Estimated by a model fitted to DFT

surrogate r²SCAN+rVV10 gives a cubic AcH₂(111)/cubic TiC(100) junction a work per unit area to separate the interface into two free surfaces of 1.63 J/m².
surrogate r²SCAN+rVV10 gives Pm-3n Nb3Te(111) on P-3m1 CaI2(0001) (remark: this method failed a lab check: work of separation) a work per unit area to separate the interface into two free surfaces of 0.56 J/m².
surrogate r²SCAN+rVV10 gives P6/mmm YCu5(10-10) on P-3m1 TiSe2(0001) a work per unit area to separate the interface into two free surfaces of 1.98 J/m².
surrogate r²SCAN+rVV10 predicts that CuAu(101) on BaSO4(100) (baryte structure) (remark: this method failed a lab check: a work of adhesion's change between two substrates) has a reversible work per unit area to separate the interface into two free surfaces of 0.49 J/m².